Estimates, from a fitted model

Columns: ML-estimated static dielectric constant; ML-estimated thermal conductivity [W/(m K)]
Ta2O2(Se2O5)(SeO3)2 19.1 2.4
K3Bi2Cl9 12.8 0.48
Ba3ZnNb2S9 35.0 0.63
RbGaO2 8.6 4.2
BaIr(VO4)2 11.5 2.2
AgTa0.6Nb0.4O3 407 2.0
Nb2Sb6PbSe2S13 92 0.74
MgO8Sb2Zr 14.6 12
LiCaVO4 9.1 3.9
Nd2Nb2WO11 24.8 1.6
Rb4NaEu2BiSe6 10.1 0.64
TbTaTeO6 22.1 1.6
Ca2ZnSi2S7 10.1 1.4
GaTe0.92S0.08 11.0 4.2
B3DyO10Sr4 (Cm, monoclinic) 10.6 1.5
ScBeTlTe3 21.8 1.0
Ba2Sc2CdO6 22.2 2.0
Ca3MoI2O5 8.8 1.7
Na4GeS4 8.5 1.4
K3GdS3O12 6.9 1.7
Bi0.3La0.7GaOSe2 22.1 0.9
Sb2Se5Mo 45.1 1.4
Ba2ZrSnO6 (Fm-3m) 23.8 5.8
Sr3HfNiIrO8 16.7 2.1
DyCl2 8.2 3.4
Sr1.92Ba0.08MgWO6 (I4/m, tetragonal) 18.5 3.2
Ca3MoO6 18.4 2.9
Hf3PtO8 (Pbcn, orthorhombic) 17.9 4.8
Co0.85Cd0.15Br2 5.8 1.5
INdO3 14.4 1.5
ErCa2O5 13.8 2.6
Na2CdTe2O8 10.8 2.2